Machine-learning estimates, not calculations

| crystal | method | remark | work of separation [J/m²] |
|---|---|---|---|
| Hf<sub>3</sub>Si<sub>2</sub>(110) on a RuGa<sub>2</sub>(111) substrate | ML-estimated r2SCAN+rVV10 | this method failed a lab check: work of separation | 3.6 |